Estimated by a model fitted to DFT

The Y_Zr-V_Zr complex in monoclinic ZrO2 was studied in surrogate HSE06, where its association energy for Y_Zr(-1) + v_Zr(-4) → Y_Zr–v_Zr(-5) equals -0.5 eV.
Within estimated HSE06, the nearest-neighbour configuration of Zr substituting for Ti and a vacant Ti site in rutile TiO2 is found to have a binding energy, neutral complex from neutral partners of -0.02 eV.
Within ML-estimated HSE06, a complex of an extra, interstitial Na atom and interstitial Ni in diamond cubic Si is found to have a complex binding energy with E_F at mid-gap of 0.06 eV.
A complex of manganese on the hafnium site and tantalum replacing a hafnium atom in HfO2 (Pca21) was studied in ML-HSE06, where its energy released by the reaction Mn_Hf(-3) + Ta_Hf(-1) → Mn_Hf–Ta_Hf(-4) equals -0.11 eV.
Within surrogate HSE06, the P_In-O_i complex in InGaZnO4 (P2/m) (an ordered alloy) is found to have a binding energy of the neutral pair of 2.43 eV.
Within surrogate HSE06, the Ag_Si-C_i pair in sinoite (Si2N2O) is found to have a neutral complex dissociation energy of 4.02 eV.
Within estimated HSE06, one K atom in an interstitial position in the first coordination shell of one N atom in place of a host C atom in diamond is found to have a binding energy in the neutral charge state of 3.38 eV.
Within ML-estimated HSE06, the Ga_N-Mg_B pair in bulk hexagonal BN is found to have an energy released by the reaction Ga_N(+1) + Mg_B(-1) → Ga_N–Mg_B(0) of 3.02 eV.